A fitted model's guesses:

formula  symmetry  case  functional  remark  result
melt-quenched amorphous Ge₂₅Si₅As₄₂S₂₈ (at.%)  -  -  ML-r2SCAN+D3  a learned potential made the glass  estimated band gap Eg excluding band-tail states 1.5 eV
CaIn2Ge3S8  P21  -  ML-DFT-r2SCAN  -  modulus of rigidity (G) 13 GPa
TlH₅P₂O₈  C2/c, #15  P antisite on the Tl site, defect formation energy minimized over growth conditions  ML-r2SCAN+rVV10 with HSE06 band edges  further charges may be stable  formation energy (EF = Eg/2) 3.7 eV
KNaFeGeO₄  I4̄, #82  O vacancy (v_O) diffusion, ion charge: -2, path: the easiest  ML-HSE06 on a learned potential's paths  -  barrier height for migration 0.7 eV
melt-quenched amorphous Ge₁₀Sb₁₉Se₇₁ (at.%)  -  -  ML-DFT-HSE06  a learned potential made the glass  estimated band gap Eg excluding band-tail states 1.9 eV
melt-quenched amorphous (Y₂O₃)₀.₃₆(Ga₂O₃)₀.₃₅(Al₂O₃)₀.₂₉  -  -  an ML model of a learned potential  -  volumetric mass density 4.3 g/cm³
Ca₂TiAs₂O₉  C2/c, #15  missing Ti atom, defect formation energy minimized over growth conditions  ML-r2SCAN with HSE06 band edges  further charges may be stable  formation energy (EF = Eg/2) 5.6 eV
lanthanum digermanide  P3̄m1, #164  (112̄2) surface plane  ML-DFT-r2SCAN  -  work function 3.7 eV
AgAlTe₂(110)/Cu₂ZnSiTe₄(110) heterointerface, coincidence cell 2  -  -  ML-r2SCAN+rVV10 with HSE06 band edges  -  valence-band edge of AgAlTe₂ above that of Cu₂ZnSiTe₄ -0.3 eV
LaPt electrode on SiO₂  -  -  ML-DFT-r2SCAN  a learned potential made the glass; this method failed a lab check  effective work function 3.1 eV
Tl(101̄0)–WSSe monolayer (S side down) interface  -  -  ML-r2SCAN+rVV10 with HSE06 band edges  this method failed a lab check  n-type barrier height 0.2 eV
Ca₃Ru electrode on ZrO₂  -  -  ML-DFT-r2SCAN  a learned potential made the glass  unrelaxed work of separation 3.1 J m⁻²
InₓAl₁₋ₓSb (x = 0.0625)/InₓGa₁₋ₓSb (x = 0.125), pseudomorphic on GaSb(001)  -  -  ML-HSE06 + SOC  this method failed a lab check  conduction-band edge of In₀.₁₂₅Ga₀.₈₇₅Sb above that of In₀.₀₆₂₅Al₀.₉₃₇₅Sb -0.5 eV
Ba₂Pd₁₀H  I4/mmm, #139  (103) surface plane  ML-DFT-r2SCAN  -  work function 3.7 eV
Hf₃Ru electrode on ZrO₂, with 2 interfacial O atoms per nm²  -  -  ML-DFT-r2SCAN  a learned potential made the glass  unrelaxed work of separation 4.2 J m⁻²
melt-quenched amorphous Ge₂₂Sb₆Te₆₀Se₁₂ (at.%)  -  -  ML-DFT-r2SCAN  a learned potential made the glass  total dielectric constant (electronic + ionic) 26
germanium monophosphide  C2/m, #12  Si replacing P  ML-DFT-HSE06  further charges may be stable  (0/-1) defect level above the top of the valence band 0.1 eV
KScZr₂O₆  P3̄1m, #162  -  ML-DFT-r2SCAN  -  formation energy per atom -3.4 eV/atom
MgWN2  Pnma  -  ML-DFT-r2SCAN  -  bare plasma frequency ωpl 1.2 eV
melt-quenched amorphous (SiO₂)₀.₇₀₁(GeO₂)₀.₂₆₈(Li₂O)₀.₀₃₁  -  -  ML-r2SCAN+rVV10  a learned potential made the glass  E_form -2.6 eV/atom
Ba₃Zn₆Sn₄TeO₂₀  C2/m, #12  -  ML-GW (G0W0 from r2SCAN)  -  estimated E_gap 4.0 eV
Nd₂Te  I4/mmm, #139  -  ML-DFT-r2SCAN  4f levels left out  estimated E_gap 0.0 eV
BaSrMo2O8  P63mc  at 300 K  ML-DFT-r2SCAN  -  kL (no isotope scattering) 1.0 W m⁻¹ K⁻¹
melt-quenched amorphous Si₁₀Te₁₃Se₇₇ (at.%)  -  -  ML-r2SCAN+D3  a learned potential made the glass  E_form 0.0 eV/atom
K₂PdSn₅S₁₂  P4/mbm, #127  -  ML-DFT-HSE06  -  estimated E_gap 2.2 eV
InAs/HgₓZn₁₋ₓSe (x = 0.5), pseudomorphic on In₀.₃₇₅Ga₀.₆₂₅As(001)  -  -  ML-HSE06 + SOC  this method failed a lab check  valence-band edge of InAs above that of Hg₀.₅Zn₀.₅Se 0.6 eV
Y₅Co₄Ge  C2/m, #12  (100) surface plane  ML-DFT-r2SCAN  -  ΔE_O* (r2SCAN) -3.2 eV
amorphous SiO2/HfO2 with an oxide layer of 75% Mo and 25% Rb  -  -  ML-DFT-r2SCAN  a learned potential made the glass; this method failed a lab check; the HfO2 is largely crystalline  gate threshold voltage shift -0.93 V
Pt(111)/Zr-terminated Zr₂SnC(0001) stack  -  -  ML-r2SCAN+rVV10  this method failed a lab check  work of separation W_sep 5.9 J m⁻²
Fm-3m ScAs(100) on P213 OsSi(100)  -  -  ML-r2SCAN+rVV10 with HSE06 band edges  this method failed a lab check  n-type barrier height 0.7 eV
Ge/Si₀.₂₈₁₂₅Ge₀.₅₉₃₇₅Sn₀.₁₂₅, pseudomorphic on Ge(110)  -  -  ML-HSE06 + SOC  this method failed a lab check  conduction-band edge of Si₀.₂₈₁₂₅Ge₀.₅₉₃₇₅Sn₀.₁₂₅ above that of Ge -0.1 eV
Bi₄Ga₄O₁₁Se  P1̄, #2  -  ML-DFT-r2SCAN  -  ion-clamped dielectric constant (r²SCAN) 5.3